C₁₀H₆CuNO₂ (P1̄) by ML-r²SCAN → electronic band gap at the r2SCAN level without SOC 0.97 eV
NaSr₂TaO₅ (P1) by ML-r²SCAN → electronic band gap at the r2SCAN level without SOC 4.03 eV
K2BO2(OH) (Pnma) by ML-r²SCAN → electronic band gap at the r2SCAN level without SOC 4.26 eV
Cs₆NbPCl₄F₁₂ (C2/c) by ML-r²SCAN → electronic band gap at the r2SCAN level without SOC 3.43 eV